Values estimated by a neural network for real and hypothetical materials

[ML-r2SCAN] Ag2ZnGeS4 (I-42m), (101) surface, from the bulk band edges: IP = 5.81 eV
[ML-HSE06] Pr1 Rb1 Te2 (0001) surface (#166), from the bulk band edges (remark: 4f levels left out): IP = 2.11 eV
[ML-r2SCAN+rVV10] As2 Si1 Sr1 (102) surface (#122), from the bulk band edges: IP = 3.93 eV
[ML-HSE06] Cd1 H6 Sr2 (10-10) surface (#164), from the bulk band edges: IP = 3.43 eV
[ML-HSE06] sodium hexafluoroniobate (110) surface (#2), from the bulk band edges: IP = 11.53 eV
[ML-r2SCAN+rVV10] K3Li3Pd4S22 (Imm2), (114) surface, from the bulk band edges: IP = 5.18 eV
[ML-r2SCAN] Ba2 H6 Mg1 (01-12) surface (#166), from the bulk band edges: IP = 4.04 eV
[ML-HSE06] Mg12Sn3PbC16O48 (Pmm2), (013) surface, from the bulk band edges: IP = 6.77 eV
[ML-r2SCAN+rVV10] ReI4 (P2/c), (110) surface, from the bulk band edges: IP = 5.81 eV
[ML-r2SCAN+rVV10] RbLuGeS4 (P21), (001) surface, from the bulk band edges: IP = 3.95 eV
[ML-HSE06] Ba1 I1 P1 Sr1 (10-14) surface (#160), from the bulk band edges: IP = 3.98 eV
[ML-r2SCAN+rVV10] Ga5 S12 Sb5 Se8 Sn5 (100) surface (#4), from the bulk band edges: IP = 5.51 eV
[ML-HSE06] Sr4Hf3S10 (I4/mmm), (001) surface, from the bulk band edges: IP = 5.06 eV
[ML-r2SCAN] Cs1 N3 Zr2 (10-10) surface (#187), from the bulk band edges: IP = 2.81 eV
[ML-r2SCAN] Hg1 Mg1 S1 Se1 (11-26) surface (#160), from the bulk band edges: IP = 5.66 eV
[ML-r2SCAN+rVV10] Y6MnSi2S14 (P3), (02-21) surface, from the bulk band edges: IP = 5.47 eV
[ML-r2SCAN] As2 Cl1 O10 Y5 (10-1) surface (#12), from the bulk band edges: IP = 5.82 eV
[ML-r2SCAN+rVV10] Ag1 Er1 Se4 Tb1 Tl1 (02-3) surface (#1), from the bulk band edges (remark: 4f levels left out): IP = 4.89 eV
[ML-r2SCAN] As1 P3 Si2 Zn2 (001) surface (#5), from the bulk band edges: IP = 5.02 eV
[ML-r2SCAN+U] As1 Ba1 Fe3 O7 (0001) surface (#166), from the bulk band edges: IP = 3.76 eV
[ML-r2SCAN] Ge3 O15 Sb2 Tl2 Y3 (10-1) surface (#2), from the bulk band edges: IP = 4.87 eV
[ML-r2SCAN+rVV10] P1 Sb1 Sr3 (011) surface (#14), from the bulk band edges: IP = 3.13 eV
[ML-r2SCAN] zinc metavanadate (11-1) surface (#15), from the bulk band edges: IP = 8.82 eV
[ML-HSE06] Be1 Mg1 S3 Zn1 (010) surface (#8), from the bulk band edges: IP = 6.80 eV